Estimates from a network trained on simulations for possibly hypothetical materials (not calculations)

## YTiP (P4/nmm)
ML-PBEsol results
K0: 111 GPa

## bilayer CrAsS4
ML-r²SCAN+rVV10 results
remark: this method failed a lab check
separation work: 0.263 J/m2